ZrSi2(010) [Cmcm] contact to Ge(111) [Fd-3m] by ML-r²SCAN+rVV10 with HSE06 band edges (remark: this method failed a lab check) → E_c − E_F at the interface 0.63 eV
amorphous (HfO2)0.613(Sc2O3)0.156(ZrO2)0.162(SiO2)0.069 by ML-r²SCAN+rVV10 (remark: a learned potential made the glass) → gravimetric density 7.16 g/cc
ScCr3As3 (P63/mmc) by ML-r²SCAN+rVV10 → plasma energy ħω_p 1.92 eV
Y3ScO6 (Cmc21), Pm on Sc's site, in the growth that favours it most by ML-r²SCAN with HSE06 band edges (remark: further charges may be stable) → formation energy ΔE_f with the Fermi level at the center of the bandgap 0.77 eV
crystalline HfTaN2 on amorphous SiO2 by ML-r²SCAN (remark: a learned potential made the glass; this method failed a lab check) → effective work function of the metal on the dielectric 4.52 eV
Cu2MnO5(001) surface (C2/m) by ML-r²SCAN → S adsorption energy (r2SCAN) 0.79 eV
CsSeCN (Pnma), hydrogen interstitial defect by ML-r²SCAN+rVV10 with HSE06 band edges (remark: further charges may be stable) → (1+/0) level relative to the valence band maximum 2.08 eV
TiGeO3 (I4/m), neutral Ti vacancy, Ti-rich by ML-r²SCAN → formation enthalpy 9.58 eV